# Properties predicted by machine learning for possibly hypothetical materials

Zn4P6N12S [I-43m], zinc-site neodymium (Nd(Zn)) by ML-HSE06 (remark: further charges may be stable; 4f levels left out) => transition level ε(-1/0) measured from the VBM 5.16 eV